Surrogate-model predictions

{"formula": "bixbyite indium sesquioxide", "case": "complex of a tungsten substitutional on indium and a selenium substitutional on oxygen", "xc": "surrogate HSE", "remark": "shallow levels aren't counted", "(+3/+2) level relative to the valence band maximum [eV]": 2.54}
{"formula": "monoclinic hafnium dioxide", "case": "complex of chromium at an interstitial site and a zirconium substitutional on hafnium", "xc": "ML-estimated HSE", "remark": "shallow levels aren't counted", "(+1/0) level relative to the valence band maximum [eV]": 3.73}
{"formula": "gallium antimonide", "case": "complex of a tin substitutional on gallium and a selenium substitutional on antimony", "xc": "estimated HSE", "remark": "shallow levels aren't counted", "(+2/0) level relative to the valence band maximum [eV]": 0.45}
{"formula": "BN", "sg": "F-43m", "case": "Ga on N's site next to Sc on B's site", "xc": "estimated HSE", "remark": "shallow levels aren't counted", "(0/−1) level relative to the valence band maximum [eV]": 3.27}
{"formula": "monoclinic IGZO", "sg": "P2/m, no. 10", "case": "complex of a hafnium substitutional on indium and an iron substitutional on zinc, chemically ordered alloy", "xc": "surrogate HSE", "remark": "shallow levels aren't counted", "(+2/+1) level relative to the valence band maximum [eV]": 1.82}
{"formula": "2H-MoS2", "sg": "P63/mmc", "case": "As on Mo's site next to Cl on S's site", "xc": "surrogate HSE", "remark": "shallow levels aren't counted", "(0/−1) level relative to the valence band maximum [eV]": 1.34}
{"formula": "MgO", "sg": "Fm-3m", "case": "Ba on Mg's site next to P on O's site", "xc": "estimated HSE", "remark": "shallow levels aren't counted", "(+3/+1) level relative to the valence band maximum [eV]": 1.46}
{"formula": "2H-WSe2", "sg": "P63/mmc", "case": "C on Se's site next to a vacancy of W", "xc": "ML-estimated HSE", "remark": "shallow levels aren't counted", "(+1/0) level relative to the valence band maximum [eV]": 0.02}
{"formula": "diamond (carbon)", "case": "complex of nickel at an interstitial site and copper at an interstitial site", "xc": "ML-estimated HSE", "remark": "shallow levels aren't counted", "(+2/+1) level relative to the valence band maximum [eV]": 0.66}
{"formula": "rhombohedral perovskite lanthanum aluminum oxide", "case": "complex of interstitial lanthanum and chlorine at an interstitial site", "xc": "surrogate HSE", "remark": "shallow levels aren't counted", "(+4/+3) level relative to the valence band maximum [eV]": 1.65}
{"formula": "wurtzite beryllia", "case": "complex of a magnesium substitutional on beryllium and a bromine substitutional on oxygen", "xc": "surrogate HSE", "remark": "shallow levels aren't counted", "(−1/−3) level relative to the valence band maximum [eV]": 9.22}
{"formula": "cubic calcium fluoride", "sg": "Fm-3m, no. 225", "case": "complex of a tin substitutional on calcium and a magnesium substitutional on calcium", "xc": "ML-predicted HSE", "remark": "shallow levels aren't counted", "(0/−2) level relative to the valence band maximum [eV]": 8.28}
{"formula": "cubic Sc2O3", "sg": "Ia-3", "case": "Cd on Sc's site next to Mo on Sc's site", "xc": "ML-predicted HSE", "remark": "shallow levels aren't counted", "(+2/+1) level relative to the valence band maximum [eV]": 2.01}
{"formula": "silicon", "case": "complex of a substitutional germanium impurity and a substitutional fluorine impurity", "xc": "estimated HSE", "remark": "shallow levels aren't counted", "(+1/0) level relative to the valence band maximum [eV]": 0.74}
{"formula": "α-quartz silicon dioxide", "case": "complex of a rhenium substitutional on silicon and a carbon substitutional on oxygen", "xc": "ML-predicted HSE", "remark": "shallow levels aren't counted", "(−1/−2) level relative to the valence band maximum [eV]": 7.07}
{"formula": "zinc-blende GaAs", "sg": "F-43m", "case": "As on Ga's site next to Ta on Ga's site", "xc": "estimated HSE", "remark": "shallow levels aren't counted", "(+1/0) level relative to the valence band maximum [eV]": 0.92}